Machine-learning estimates, not calculations

{"compound": "β-Si3N4", "system": "one Na atom in an interstitial position with C occupying one Si site as its nearest neighbour", "method": "ML-estimated HSE06", "binding energy in the neutral charge state [eV]": 2.81}
{"compound": "hexagonal La2O3", "space_group": "P-3m1", "system": "Mg_La-N_O pair", "method": "estimated HSE06", "fixed-charge binding energy for Mg_La(-1) + N_O(+5) → Mg_La–N_O(+4) [eV]": 2.23}
{"compound": "bixbyite Sc2O3", "system": "C_O-H_i complex", "method": "ML-predicted HSE06", "binding energy associated with C_O(-2) + H_i(+1) → C_O–H_i(-1) [eV]": 2.46}
{"compound": "alpha-quartz SiO2", "space_group": "P3221", "system": "F substituting for O in the first coordination shell of the Y-on-Si substitution", "method": "ML-HSE06", "binding energy for all-neutral constituents [eV]": 6.33}